# Output of a DFT surrogate for known or invented materials

Calculations on orthorhombic Bi$_2$GeO$_5$ (100) covered by cubic LaMg (100) with ML-r²SCAN+rVV10 with HSE06 band edges (remark: this method failed a lab check) yield an n-type SBH of 0.77 eV. With ML-r²SCAN+rVV10, we obtain for ZnInSnSe$_4$ (Imma) a formation energy from the elements of -0.58 eV atom⁻¹.